Estimates from a network trained on simulations (not simulated directly):

ML-r2SCAN meta-GGA run on Y2PdPt3Mg4 in P-4m2, no. 115 finished: ρλ = 15.1 ×10⁻¹⁶ Ω m²